ML-r2SCAN+rVV10 gives the Au(111)/BaO(001) interface (remark: this method failed a lab check) a work of separation (WoS) of 0.8 J m-2. ML-r2SCAN+rVV10 gives the Ba₃Nb₂O₈(0001) [R-3m]/Nb₂O₅(001) [C2/c] interface (remark: this method failed a lab check) a work of interfacial separation of 0.7 J m-2. ML-r2SCAN predicts that the (100) surface plane of SrLaAlTcO₆ [P-1] has an ionization energy of 4.7 eV. ML-r2SCAN gives the interface between crystalline AuRu and a-Al₂O₃, with 7 O/nm² at the interface (remark: a learned potential made the glass) an unrelaxed work of separation of 1.7 J m-2. ML-r2SCAN gives Zn(SO2)2(RuF6)2 [Fdd2] an effective mass (holes) of 32 mₑ. ML-r2SCAN+rVV10 predicts that the TiN(001)/Ta₂O₅(100) interface (remark: this method failed a lab check) has a work of separation (WoS) of 1.1 J m-2. ML-r2SCAN gives amorphous SiO2/HfO2 with an oxide layer of 50% Mg and 50% Hg (remark: a learned potential made the glass; this method failed a lab check; the HfO2 is largely crystalline) a threshold voltage shift ΔVth of -0.63 V. ML-HSE06 predicts that TlBa2F5 [P-3] has a high-frequency dielectric constant ε∞ of 2.6.